Properties predicted by machine learning for materials that may not exist:

We ran ML-r²SCAN+rVV10 on SrLa4Tl3Se8 (R-3m) and found that its first (lowest) plasmon energy is 3 eV.

We ran ML-r2SCAN meta-GGA on TiPdB2 (Amm2) and found that its first (lowest) plasmon energy is 20 eV.

When La4FeNTe2 (P2/m) is calculated with ML-r²SCAN+rVV10, the first (lowest) plasmon energy is 12 eV.

We ran ML-r2SCAN meta-GGA on Ti6TaRu5 (P3m1) and found that its first (lowest) plasmon energy is 11 eV.

We ran ML-r²SCAN+rVV10 on Ge17PtSe2O2 (Fmmm) and found that its first (lowest) plasmon energy is 16 eV.

We ran ML-r2SCAN meta-GGA on SrCuCoSn2 (I-4m2) and found that its first (lowest) plasmon energy is 13 eV.

We ran ML-r2SCAN meta-GGA on Th3Sc2NiB3Ru (Pccm) and found that its first (lowest) plasmon energy is 15 eV.

We ran ML-r2SCAN meta-GGA on Hf2PtSb (Cm) and found that its first (lowest) plasmon energy is 17 eV.